Throughout this document, values are a machine-learned model's estimates of what the named functional would produce, not calculations or measurements. Some random noise has been added.

For reference, the ML-predicted r2SCAN segregation energy per dopant atom for an interface between amorphous HfO1.22N0.52 and SiGe(001) containing an extra Al atom between lattice sites (remark: an idealized interface; a learned potential made the glass) is -4.4 eV.
The ML-predicted r2SCAN value of the interface segregation energy (lowest-energy interface site minus semiconductor bulk site) for a substitutional Zn atom at the boundary between Ge(001) and a film of NiGa (remark: an idealized interface) is -1.2 eV.
The short answer is that the ML-predicted r2SCAN segregation energy per atom (most stable interface position minus a position inside the semiconductor) for the Zr2Rh (relaxed from COD 1524522)/Ge(111) heterointerface hosting a single N atom replacing Ge (remark: an idealized interface) is -2.8 eV.
The ML-predicted r2SCAN number for the segregation energy (best interface site versus semiconductor bulk, negative values favour pile-up) of an interface between Pd3Pb (relaxed from COD 1538795) and SiGe(001) containing interstitial W (remark: an idealized interface) is -1.7 eV.
Entry for an interface between Au2Ga and Si(001) containing Ga at a site normally held by Si (remark: an idealized interface): ML-predicted r2SCAN interface segregation energy = -0.62 eV.
System: Al at an interstitial site at the boundary between Si(110) and a film of IrGa (remark: an idealized interface); functional: ML-predicted r2SCAN; segregation energy per atom (most stable interface position minus a position inside the semiconductor): -3.34 eV.
The ML-predicted r2SCAN data give the interfacial dopant segregation energy for substitutional In on the Si site where TiIr3 meets Si(001) (remark: an idealized interface) as -1.1 eV.
At the ML-predicted r2SCAN level, the energy of segregation (dopant at the optimal interface site minus dopant in the semiconductor) for a single N interstitial at an interface site in the amorphous Tb2O3/Si(001) stack (remark: an idealized interface; a learned potential made the glass) is about -1.74 eV.
For reference, the ML-predicted r2SCAN segregation energy (energy change on moving the dopant from inside the semiconductor to its most stable interface site) for Cl at an interstitial site at the junction of Nb3Ge and Si(111) (remark: an idealized interface) is about -2.1 eV.
Our ML-predicted r2SCAN estimate of the interfacial dopant segregation energy for the PdSi/Ge(001) interface with an extra F atom between lattice sites (remark: an idealized interface) is -0.7 eV.
For interstitial Co at the interface between PdIn (CsCl type) and Ge(001) (remark: an idealized interface), the ML-predicted r2SCAN interface segregation energy is -1.6 eV.
Next is the WSi2/Si(001) interface with one Na atom in an interstitial position (remark: an idealized interface), where ML-predicted r2SCAN puts the segregation energy (negative when the best interface site is more stable than a site inside the semiconductor) at -1.8 eV.
The ML-predicted r2SCAN segregation energy (minimum dopant energy over interface sites minus its energy within the semiconductor) for substitutional Bi on the Si site in the interfacial region of Mn5Ge3/SiGe(110) (remark: an idealized interface) is -0.90 eV.
